Surrogate-model predictions

1. orthorhombic LaRh(001) with a monoclinic MoO₂(100) overlayer: ML-predicted r2SCAN+rVV10 ideal work of separation 1.81 J m-2
2. cubic ThTe(100) with a cubic Al(110) overlayer: ML-predicted r2SCAN+rVV10 ideal work of separation 2.67 J m-2
3. cubic SiC₂N₄(100) with a tetragonal WSi₂(001) overlayer: ML-predicted r2SCAN+rVV10 (remark: this method failed a lab check: work of separation) ideal work of separation 1.4 J m-2